# Neural-network predictions for known or invented materials

ML-r²SCAN with HSE06 band edges run on monoclinic La2O5Si, N atom occupying an O lattice site, in the growth that favours it most (remark: further charges may be stable) finished: formation energy in the +2 charge state with the Fermi level at the valence band maximum = -0.96 eV
ML-r²SCAN run on Hf2Se3 [P21/m] finished: interband ε2 at 1 eV = 20.8
ML-r²SCAN run on C3H3O3N3 [C2/c] finished: elastic constant C11 = 38 GPa
ML-r²SCAN+U run on Ti2V(PO4)3 [R-3c], at 300 K finished: phonon thermal diffusivity Dph = 2.09 mm²/s
ML-r²SCAN run on Ba3Rh4Zn2 [C2/m] finished: RMS Fermi velocity = 2.85 ×10⁵ m/s
ML-r²SCAN shifted to the HSE06 gap run on barium silver cobalt fluoride BaAg2CoF6 [P42/ncm] finished: E_onset (direct absorption, α = 10/μm) = 5.98 eV
ML-r²SCAN + SOC run on BrGdTe [Pmmn] finished: SOC-induced valence-band spin splitting = 0.00 meV
ML-r²SCAN run on intermetallic URh3Al2 [P-3m1] finished: interband ε2 at 2 eV = 20.8